Rough figures, taken from calculations and perturbed at random

formula, space group, case, functional, pairing energy (> 0 is attractive) for EF at the CBM [eV]
HfO2, Pca21, Y on Hf's site next to Zr on Hf's site, approximate HSE06 hybrid DFT, -0.41